Estimates for ideal, clean interfaces

tetragonal BaSrTi₂O₆(110) [perovskite (100)] on a tetragonal BaMoO₄(001) substrate was studied in ML-r2SCAN+rVV10, where its W_sep equals 1.15 J/m².
Within ML-r2SCAN+rVV10, monoclinic ZrS₃(001) on a tetragonal InGaAs₂(100) [zincblende (110)] substrate is found to have a W_sep of 0.26 J/m².
Within ML-r2SCAN+rVV10, cubic Au(100) on a hexagonal CaIn₂P₂(0001) substrate (remark: this method failed a lab check: work of separation) is found to have a W_sep of 2.37 J/m².
Within ML-r2SCAN+rVV10, P63/mmc Ti2AlC(0001) on Cmc21 HfGeTe4(010) (remark: this method failed a lab check: work of separation) is found to have a W_sep of 2.72 J/m².